Output of a DFT surrogate for possibly hypothetical materials (not simulated directly):

CaLa2Y7Zn4In8 (P-6m2, #187) was studied in ML-r²SCAN, where its bulk modulus B_0 equals 59 GPa.
NiSc2S4 (Fd-3m) was studied in ML-HSE06, where its predicted VBM–CBM gap equals 1.07 eV.